We used a machine-learned model to estimate what the named method would give for every value below; these are not calculations or measurements. Some random noise has been added.

With exchange and correlation described by ML-r2SCAN, the relaxed separation work (lower of the values for leaving the impurity on the film or on the substrate) for CuPd(110) on RuO2(100) (rutile structure) with Al at a dose of 3.1e14 cm^-2 between them (remark: not checked against measurements) is about 1.51 J/m².
Within ML-HSE06, the complex binding energy (sum of the two neutral formation energies minus that of the neutral pair) for a single Br atom replacing O and a single Ti interstitial on neighbouring sites in Ga2O3 comes to -1.91 eV.
Based on ML-r2SCAN, the bulk-to-interface transfer energy (dopant energy at the best interface site minus that in the semiconductor) for Ti at an interstitial site in the interfacial region of ErBi/Si(110) (remark: an idealized interface) is estimated at about -1.62 eV.
We consider Cr occupying one Si site and interstitial Au side by side in SiGe, ordered as zinc blende (the real alloy is random), for which the ML-HSE06 pair binding energy (energy of the isolated neutral defects minus that of the neutral pair) is 2.7 eV.
